Surrogate-model predictions

Compound  Theory  Remark  Result
P42/mnm RuO2(100) on Cmcm SrSn(111)  surrogate r2SCAN+rVV10  -  work of separation per unit area 2.09 J/m²
PbSe (111) [Fm-3m]/ZrSe2 (0001) [P-3m1]  surrogate r2SCAN+rVV10  -  work of separation per unit area 0.29 J/m²
Pm-3n V3Sb(100) on P4132 Ta3Al2C(110)  surrogate r2SCAN+rVV10  -  work of separation per unit area 4.09 J/m²
K2S (111) [Fm-3m]/SrIn2P2 (0001) [P63/mmc]  surrogate r2SCAN+rVV10  -  work of separation per unit area 0.53 J/m²
Ti (10-10) [P63/mmc]/AgAlTe2 (110) [I-42d]  surrogate r2SCAN+rVV10  this method failed a lab check: work of separation  work of separation per unit area 2.34 J/m²
F-43m ZnS(110) on R-3 ZnPdF6(0001)  surrogate r2SCAN+rVV10  -  work of separation per unit area 0.5 J/m²
MoGe2 (001) [Pnma]/Ca2GeO4 (101) [Pnma]  surrogate r2SCAN+rVV10  this method failed a lab check: work of separation  work of separation per unit area 1.45 J/m²
Cmcm HfSi2(010) on I41/a BaMoO4(001)  surrogate r2SCAN+rVV10  this method failed a lab check: work of separation  work of separation per unit area 1.47 J/m²
KO (010) [Cmce]/KDyS2 (0001) [R-3m]  surrogate r2SCAN+rVV10  -  work of separation per unit area 0.63 J/m²
K2PtCl6 (111) [Fm-3m]/Rb2Te (111) [Fm-3m]  surrogate r2SCAN+rVV10  -  work of separation per unit area 0.26 J/m²
HfSiS (001) [P4/nmm]/Ta3Al2C (100) [P4132]  surrogate r2SCAN+rVV10  -  work of separation per unit area 1.69 J/m²
YSi (001) [Cmcm]/NiAl (110) [Pm-3m]  surrogate r2SCAN+rVV10  -  work of separation per unit area 2.27 J/m²
ZnSe (110) [F-43m]/Bi2O2Se (112) [I4/mmm]  surrogate r2SCAN+rVV10  -  work of separation per unit area 0.51 J/m²
SrNbO3 (010) [Pnma]/YGe (111) [Cmcm]  surrogate r2SCAN+rVV10  -  work of separation per unit area 1.78 J/m²
CaCd2Sb2 (0001) [P-3m1]/Th3N4 (0001) [R-3m]  surrogate r2SCAN+rVV10  -  work of separation per unit area 0.94 J/m²
Pd (111) [Fm-3m]/RbPrSe2 (10-14) [R-3m]  surrogate r2SCAN+rVV10  this method failed a lab check: work of separation  work of separation per unit area 1.48 J/m²
Fd-3m PrMg2(110) on Pnma Cr3C2(101)  surrogate r2SCAN+rVV10  -  work of separation per unit area 3.25 J/m²
MoO3 (100) [Pnma]/La2Zr2O7 (110) [Fd-3m]  surrogate r2SCAN+rVV10  -  work of separation per unit area 0.42 J/m²
P4/mmm TiAl(101) on I-43d Cu15Si4(110)  surrogate r2SCAN+rVV10  -  work of separation per unit area 3.33 J/m²
Ga (010) on top of B-ended MgB2 (0001) (aluminium diboride structure)  surrogate r2SCAN+rVV10  this method has passed no lab check, and failed one on pairs that react  interface separation energy 3.16 J/m²
Th2N2Te (103) [I4/mmm]/La2GeI2 (0001) [R-3m]  surrogate r2SCAN+rVV10  -  work of separation per unit area 0.34 J/m²
NdHg (110) [Pm-3m]/Nb2C (201) [Pnma]  surrogate r2SCAN+rVV10  -  work of separation per unit area 2.71 J/m²
Pm-3m NbRh3(100) on P-4m2 AlInP2(001) [zincblende (100)]  surrogate r2SCAN+rVV10  this method failed a lab check: work of separation  work of separation per unit area 3.07 J/m²
P63/mmc NiSb(10-10) on I4/mcm Ta2Ni(211)  surrogate r2SCAN+rVV10  -  work of separation per unit area 3.01 J/m²
HoRh (110) [Pm-3m]/Ni3P (101) [I-4]  surrogate r2SCAN+rVV10  -  work of separation per unit area 3.19 J/m²
R-3m Sb(0001) on F-43m ScNiBi(110)  surrogate r2SCAN+rVV10  this method failed a lab check: work of separation  work of separation per unit area 0.88 J/m²
Cu (001) on top of YVO4 (110) (zircon structure)  surrogate r2SCAN+rVV10  this method failed a lab check: a work of adhesion's change between two substrates  interface separation energy 0.85 J/m²
HfSiO4 (110) [I41/amd]/NdBO3 (011) [Pnma]  surrogate r2SCAN+rVV10  -  work of separation per unit area 1.07 J/m²
Rh (111) [Fm-3m]/AgInS2 (101) [I-42d]  surrogate r2SCAN+rVV10  this method failed a lab check: work of separation  work of separation per unit area 2.11 J/m²
Y (0001) on top of HfGeO4 (001) (scheelite structure)  surrogate r2SCAN+rVV10  this method failed a lab check: a work of adhesion's change between two substrates  interface separation energy 3.65 J/m²
AgMg (110) on top of TiO2 (110) (rutile structure)  surrogate r2SCAN+rVV10  this method failed a lab check: a work of adhesion's change between two substrates  interface separation energy 1.62 J/m²
P42/mnm ZnF2(100) on I4/mmm Ca4P2O(001)  surrogate r2SCAN+rVV10  -  work of separation per unit area 1.56 J/m²